# Learned estimates of DFT results for real and hypothetical materials

Sr₂AcAlO₅ (space group I4/mcm) was studied in ML-r2SCAN, where its r2SCAN gap without the coupling equals 4.68 eV.

Within ML-r2SCAN, Cs₅BrF₄ (space group P31m) is found to have a r2SCAN gap without the coupling of 5.00 eV.